Estimates from a network trained on simulations for possibly hypothetical materials (not first-principles results):

[ML-r2SCAN] SrLiBr3 (Cmc21, No. 36): energy difference between the first and second conduction bands = 0.50 eV